Values estimated by a neural network for materials that may not exist (not first-principles results):

| Formula | Symmetry | Method | Reflectance at the dip [%] |
|---|---|---|---|
| Sr3Ca2Ce2Ge2AsIr5 | Pm, no. 6 | ML-r²SCAN+rVV10 | 41.9 |
| Ta2GeB2 | Cmmm | ML-r2SCAN | 46.6 |
| Sc4Co3Bi | P4/mmm, no. 123 | ML-r2SCAN | 45.5 |
| ScHfAu4 | C2/m, no. 12 | ML-r2SCAN | 41.5 |